Estimated by a model fitted to DFT

compound  space group  system  theory  migration barrier [eV]
SiC  P63mc  Lu migration by the vacancy mechanism, 4H, on C's site, paired with a vacancy of C, charge -1  ML-predicted r²SCAN  4.52
cuprite red copper oxide  -  Ge_i diffusion, neutral  ML-predicted HSE06  0.59